All results below come from a machine-learned surrogate that estimates what the named method would give; none is a calculation or measurement. Some random noise has been added.

When an extra Ru atom between lattice sites at the buried interface of Mo3Ge-covered Ge(110) (remark: an idealized interface) is treated with estimated r2SCAN, the interface segregation energy (referenced to the dopant inside the semiconductor, negative if the best interface site attracts it) is -2.49 eV.
The estimated HSE06 prediction for the defect-pair binding energy of germanium with Bi substituting for Ge sitting right next to an interstitial C atom (remark: all defects neutral) is about 0.67 eV.
Estimated HSE06 | the nearest-neighbour configuration of interstitial Ag and Te on the P sublattice in GaP | pair dissociation energy (energy needed to split the neutral pair into isolated neutral defects) | -0.2 eV
For one Ru atom in place of a host Al atom next to a vacancy on the O sublattice in Al2O3 (R-3c), the complex binding energy (sum of the two neutral formation energies minus that of the neutral pair) expected from estimated HSE06 is 1.71 eV.
Estimated HSE06 | the nearest-neighbour pair of Li at a site normally held by Ge and one vanadium atom in an interstitial position in SiGe (F-43m) | pair binding energy (energy of the isolated neutral defects minus that of the neutral pair) | 2.90 eV
With exchange and correlation described by estimated HSE06, the neutral-pair binding energy for La substituting for B adjacent to a single Zr interstitial in BN (F-43m) is -0.31 eV.
For a system consisting of an extra Ag atom between lattice sites as a nearest neighbour of the Si monovacancy in SiGe, ordered as zinc blende (the real alloy is random), the estimated HSE06 neutral-state binding energy is about 3.3 eV.
Estimated r2SCAN+rVV10 predicts the relaxed separation work for the Cd(0001)/YTaO4(-111) (M′-fergusonite structure) junction incorporating 9.4e14 C atoms per square centimetre (remark: this method failed a lab check: a work of adhesion's change between two substrates) to be about 0.58 J/m².
